A fitted model's guesses for possibly hypothetical materials (not simulated directly)

## Sr4Hg2O7 [P21/c]
ML-r2SCAN results
CBM effective mass: 2.47 m_0

## Ba₈Ca₁₂Fe₂Ag₃Sn₁₅ [P4/mmm]
ML-r2SCAN results
G-modulus: 23.7 GPa

## Y₄Pd₁₂Si [Im3̄m], neutral Si vacancy, in the silicon-rich limit
ML-r2SCAN results
defect formation energy: 2.66 eV

## O₃AuH₆ [Pnma], (100)-oriented surface, from the bulk band edges
ML-r2SCAN results
ionization energy: 5.11 eV

## Y2Zn7Fe14B4C8 [P-6]
ML-r2SCAN results
orientation-averaged linear expansion coefficient α(300 K): 9.0 10⁻⁶/K

## YTiBiO₅ [P3m1]
ML-r2SCAN results
CBM effective mass: 1.71 m_0

## Ir₅Pd₆As [I4mm]
ML-r2SCAN results
electron-phonon resistivity at 300 K: 35.3 μΩ-cm

## a-(SiO₂)₀.₇₅(Y₂O₃)₀.₁₄₄(Al₂O₃)₀.₁₀₆
ML-r²SCAN+rVV10 results
remark: a learned potential made the glass
energy of formation: -3.21 eV atom⁻¹